Machine-learning estimates, not calculations

| formula | theory | remark | result |
|---|---|---|---|
| P21/c Ca3WO6(10-1) on P-62m CaP(10-10) | ML-predicted r2SCAN+rVV10 | - | work of separation (WoS) 2.19 J/m^2 |
| Cd (0001)/Ti-terminated CaTiO₃ (010) stack | ML-predicted r2SCAN+rVV10 | this method failed a lab check: a work of adhesion's change between two substrates | interfacial cleavage energy 0.59 J/m^2 |
| Co₂B (110)/PdCoO₂ (011̄5) interface | ML-predicted r2SCAN+rVV10 | - | work of separation (WoS) 3.24 J/m^2 |
| P42/mnm IrO2(100) on P63mc AlN(11-20) | ML-predicted r2SCAN+rVV10 | this method failed a lab check: work of separation | work of separation (WoS) 2.55 J/m^2 |
| Yb (111)/Sb₂Te₂Se (0001) interface | ML-predicted r2SCAN+rVV10 | this method failed a lab check: work of separation | work of separation (WoS) 1.72 J/m^2 |
| Pnnm CuSe2(101) on F-43m CuI(100) | ML-predicted r2SCAN+rVV10 | this method failed a lab check: work of separation | work of separation (WoS) 0.51 J/m^2 |
| Cmcm CrB(010) on Pm-3m LuPd(100) | ML-predicted r2SCAN+rVV10 | - | work of separation (WoS) 3.97 J/m^2 |
| Ni₃B (010)/Ni₃Ge (111) interface | ML-predicted r2SCAN+rVV10 | - | work of separation (WoS) 4.52 J/m^2 |
| Fm-3m Co2MnGa(100) on Fm-3m Co2MnSi(111) | ML-predicted r2SCAN+rVV10 | - | work of separation (WoS) 4.81 J/m^2 |
| Cs₂GeF₆ (111)/Cu₃AsS₄ (010) interface | ML-predicted r2SCAN+rVV10 | - | work of separation (WoS) 0.17 J/m^2 |
| Zr₉S₂ (001)/MoB (001) interface | ML-predicted r2SCAN+rVV10 | - | work of separation (WoS) 4.1 J/m^2 |
| Pm-3m TiTc(100) on P42/mmc PtS(001) | ML-predicted r2SCAN+rVV10 | this method failed a lab check: work of separation | work of separation (WoS) 3.97 J/m^2 |